At the ML-r²SCAN with HSE06 band edges level, Sn vacancy in Cu2CdSnSe2S2 (space group Fmm2) (in the growth that favours it most) (remark: further charges may be stable) shows a formation energy at the VBM for charge state 0 of 3.22 eV.